Estimates for ideal, clean interfaces

With surrogate r2SCAN+rVV10, we obtain for a B2 TiRe (111)/cubic YMg (110) junction an ideal work of separation of 3.4 J/m2.

Calculations on RuAl (110) on Ti-ended Ti<sub>5</sub>Si<sub>3</sub> (10−11) (Mn5Si3 structure) with surrogate r2SCAN+rVV10 (remark: this method has passed no lab check, and failed one on pairs that react) yield an ideal work of separation of 4.1 J/m2.